Crystal; Functional; Remark; Conduction band offset ΔE_c (positive if lower in the first layer) [eV]
In₀.₆₈₇₅Ga₀.₃₁₂₅As₀.₇₅P₀.₂₅/Ge heterojunction, strained to GaAs (001); ML-HSE06 with spin–orbit coupling; this method failed a lab check; 0.34
Al₀.₁₈₇₅Ga₀.₈₁₂₅N/In₀.₂₅Ga₀.₇₅N heterojunction, strained to ZnO (0001); ML-HSE06 with spin–orbit coupling; this method failed a lab check; -0.81
Hg0.25Zn0.75Te/Zn0.3125Cd0.6875Se on AlAs0.6875Sb0.3125(001); ML-HSE06 with spin–orbit coupling; this method failed a lab check; -0.85
In0.125Al0.875N/In0.375Al0.5Ga0.125N on ZnO(0001); ML-HSE06 with spin–orbit coupling; this method failed a lab check; -1.10
GaAs0.3125Sb0.6875/Al0.625Ga0.375As0.4375Sb0.5625 on In0.5Al0.5As0.0625P0.9375(001); ML-HSE06 with spin–orbit coupling; this method failed a lab check; 0.01
In₀.₉₃₇₅Ga₀.₀₆₂₅Sb/InSb heterojunction, strained to In₀.₈₁₂₅Ga₀.₁₈₇₅Sb (001); ML-HSE06 with spin–orbit coupling; this method failed a lab check; 0.04
In₀.₅₆₂₅Ga₀.₄₃₇₅As/CdSe heterojunction, strained to CdS (001); ML-HSE06 with spin–orbit coupling; this method failed a lab check; -0.03
Al₀.₅₆₂₅Ga₀.₄₃₇₅As₀.₆₈₇₅P₀.₃₁₂₅/In₀.₅₆₂₅Al₀.₂₅Ga₀.₁₈₇₅P heterojunction, strained to GaAs (001); ML-HSE06 with spin–orbit coupling; this method failed a lab check; 0.08
InAs₀.₆₂₅P₀.₃₇₅/AlSb heterojunction, strained to InP (001); ML-HSE06 with spin–orbit coupling; this method failed a lab check; 0.87
Al0.1875Ga0.8125As/GaAs0.25P0.75 on GaP(110); ML-HSE06 with spin–orbit coupling; this method failed a lab check; 0.23
GaSb/In₀.₉₃₇₅Al₀.₀₆₂₅As₀.₇₅P₀.₂₅ heterojunction, strained to GaAs (001); ML-HSE06 with spin–orbit coupling; this method failed a lab check; -0.53
Zn₀.₅₆₂₅Cd₀.₄₃₇₅S₀.₄₃₇₅Se₀.₅₆₂₅/In₀.₅Al₀.₅P heterojunction, strained to GaAs (001); ML-HSE06 with spin–orbit coupling; this method failed a lab check; 0.46
In0.5625Al0.0625Ga0.375As/In0.25Al0.3125Ga0.4375As on GaAs(001); ML-HSE06 with spin–orbit coupling; this method failed a lab check; 0.46
GaAs₀.₁₂₅P₀.₈₇₅/InSb heterojunction, strained to Al₀.₁₈₇₅Ga₀.₈₁₂₅P (001); ML-HSE06 with spin–orbit coupling; this method failed a lab check; -0.82
GaAs₀.₈₇₅P₀.₁₂₅/InP heterojunction, strained to GaAs₀.₆₈₇₅Sb₀.₃₁₂₅ (001); ML-HSE06 with spin–orbit coupling; this method failed a lab check; -0.06
Al₀.₁₈₇₅Ga₀.₈₁₂₅P/Al₀.₁₂₅Ga₀.₈₇₅As heterojunction, strained to InP (001); ML-HSE06 with spin–orbit coupling; this method failed a lab check; -0.06